crystal; symmetry; case; functional; remark; result
orthorhombic O7PbSm2Zr; Pmm2; -; ML-r2SCAN meta-GGA; -; electron effective mass 0.59 m0
single-layer h-BN contacted by Pt(110); -; -; ML-r²SCAN+rVV10; -; energy per unit area to separate the interface into unrelaxed slabs 0.71 J m⁻²
KNbO3/YGaO3 heterojunction (substrate: SrSnO3(001)); -; -; an ML model of a dielectric-dependent hybrid + spin-orbit coupling; this method failed a lab check; conduction band discontinuity ΔEc (positive if higher in YGaO3) 2.35 eV
zinc blende aluminum nitride; -; Al–N exchange defect, charge: 0; ML-r2SCAN meta-GGA; -; energy required to interchange two atoms on nearby lattice sites 14.38 eV
NbC/Si(110), with Pt segregation; -; -; ML-r2SCAN meta-GGA; -; interface energy per unit area 0.14 J m⁻²
(1 0 -1)-oriented monoclinic Fe2ScZr6 surface; C2/m; -; ML-r2SCAN meta-GGA; -; E_surf 1.62 J m⁻²
trigonal Ba3CaO9Ru2; P-3m1; -; ML-r2SCAN meta-GGA; -; bulk modulus B0 134 GPa
CsLiAl3SbTe4; Pmm2; -; ML-r2SCAN meta-GGA; -; lattice contribution to the thermal conductivity at 300 K (directional average, single isotope per element, r2SCAN + BTE) 1.78 W/(m K)
(1 1 0)-oriented orthorhombic Ga2MgP4Si surface; Pmn2_1; from the bulk band edges; ML-r2SCAN meta-GGA; -; ionization potential 5.40 eV
monoclinic AuCu2Ge4MgY2; C2; -; ML-r2SCAN meta-GGA; -; predicted energy gap 0.00 eV
hexagonal Ru3Sc5; P6_3/mcm; -; ML-r2SCAN meta-GGA; -; direction-averaged coefficient of linear thermal expansion (CLTE) at 300 K 9.9 ppm/K
crystalline HfN on amorphous HfO2; -; -; ML-r2SCAN meta-GGA; "a learned potential made the glass; this method failed a lab check"; effective work function 3.55 eV